Estimated by a model fitted to DFT

ML-r²SCAN+rVV10 gives tetragonal Sr2ZnN2(001)/trigonal Pr2O2S(01-11) a work of interfacial separation of 1.11 J m-2.
ML-r²SCAN+rVV10 gives cubic Pd(100)/cubic InAs(100) (remark: this method failed a lab check: work of separation) a work of interfacial separation of 3.29 J m-2.
ML-r²SCAN+rVV10 predicts that I4/mmm In(001) on Fm-3m DyH2(110) has a work of interfacial separation of 1.26 J m-2.
ML-r²SCAN+rVV10 gives tetragonal LiOH(001)/tetragonal OsAl2(001) a work of interfacial separation of 0.63 J m-2.
ML-r²SCAN+rVV10 gives cubic TiCoSb(110)/rhombohedral Ba2BiSbO6(11-20) a work of interfacial separation of 2.12 J m-2.
ML-r²SCAN+rVV10 gives Im-3m Nb(110) on Pnma ThS2(001) (remark: this method failed a lab check: work of separation) a work of interfacial separation of 2.48 J m-2.
ML-r²SCAN+rVV10 gives cubic Co2FeAl(111)/cubic HoTl(111) a work of interfacial separation of 3.41 J m-2.
ML-r²SCAN+rVV10 predicts that Fm-3m CrN(100) on P63/mmc MgMoN2(10-12) has a work of interfacial separation of 2.04 J m-2.
ML-r²SCAN+rVV10 predicts that cubic Pd(111)/hexagonal K3P(10-10) (remark: this method failed a lab check: work of separation) has a work of interfacial separation of 0.87 J m-2.
ML-r²SCAN+rVV10 gives hexagonal AlB2(10-12)/tetragonal Mo3B2(100) a work of interfacial separation of 4.62 J m-2.
ML-r²SCAN+rVV10 gives cubic NdPt2(110)/tetragonal AlInP2(112) [zincblende (110)] (remark: this method failed a lab check: work of separation) a work of interfacial separation of 2.24 J m-2.
ML-r²SCAN+rVV10 gives tetragonal Zr5Te4(110)/monoclinic NbAs2(001) a work of interfacial separation of 1.5 J m-2.
ML-r²SCAN+rVV10 gives orthorhombic Hf3AlN(001)/hexagonal Re(0001) a work of interfacial separation of 4.24 J m-2.
ML-r²SCAN+rVV10 gives hexagonal ThIr5(10-10)/orthorhombic TiSi(001) a work of interfacial separation of 4.32 J m-2.
ML-r²SCAN+rVV10 predicts that hexagonal Hf(10-10)/rhombohedral AlF3(01-12) (remark: this method failed a lab check: work of separation) has a work of interfacial separation of 1.03 J m-2.
ML-r²SCAN+rVV10 gives tetragonal W5Si3(101)/orthorhombic Nb3B4(001) a work of interfacial separation of 4.49 J m-2.
ML-r²SCAN+rVV10 predicts that P42/mbc SeO2(100) on Fm-3m RbH(100) has a work of interfacial separation of 0.63 J m-2.
ML-r²SCAN+rVV10 gives cubic Fe3O4(110)/hexagonal TiB2(10-11) a work of interfacial separation of 3.18 J m-2.
ML-r²SCAN+rVV10 predicts that hexagonal Ti3Al(0001)/rhombohedral Ba3P2O8(0001) (remark: this method failed a lab check: work of separation) has a work of interfacial separation of 0.81 J m-2.
ML-r²SCAN+rVV10 predicts that tetragonal Zr5Te4(110)/cubic Th(100) has a work of interfacial separation of 1.55 J m-2.
ML-r²SCAN+rVV10 gives hexagonal Ru(10-11)/cubic LuPd(110) a work of interfacial separation of 4.08 J m-2.
ML-r²SCAN+rVV10 predicts that tetragonal Sr4P2O(110)/rhombohedral InSe(0001) has a work of interfacial separation of 0.41 J m-2.
ML-r²SCAN+rVV10 predicts that Pm-3n W(110) on P4/mmm BaNb7O9(001) has a work of interfacial separation of 2.11 J m-2.
ML-r²SCAN+rVV10 gives hexagonal Mo2GaC(0001)/hexagonal BaNiO3(10-10) (remark: this method failed a lab check: work of separation) a work of interfacial separation of 2.5 J m-2.
ML-r²SCAN+rVV10 predicts that P63/mmc Pt2B(10-10) on Fm-3m HfC(100) has a work of interfacial separation of 3.29 J m-2.
ML-r²SCAN+rVV10 predicts that orthorhombic Cu2GeTe3(101)/cubic DyH2(111) has a work of interfacial separation of 1.33 J m-2.
ML-r²SCAN+rVV10 gives P63/mmc RhTe(10-11) on P63/mmc TiSe(10-10) a work of interfacial separation of 1.35 J m-2.
ML-r²SCAN+rVV10 gives the Be(0001)–rock salt-structured SrO(110) interface (remark: this method failed a lab check: a work of adhesion's change between two substrates) a work of separation (WoS) of 1.65 J m-2.
ML-r²SCAN+rVV10 gives cubic PbS(111)/hexagonal BeO(11-20) a work of interfacial separation of 0.32 J m-2.
ML-r²SCAN+rVV10 gives P-3m1 TiSe2(0001) on P63/mmc Ti2AlC(0001) a work of interfacial separation of 2.9 J m-2.
ML-r²SCAN+rVV10 predicts that tetragonal CuAlTe2(110)/tetragonal ZnIn2Te4(100) has a work of interfacial separation of 0.24 J m-2.
ML-r²SCAN+rVV10 predicts that rhombohedral ZnPdF6(0001)/trigonal GaPO4(0001) has a work of interfacial separation of 1.92 J m-2.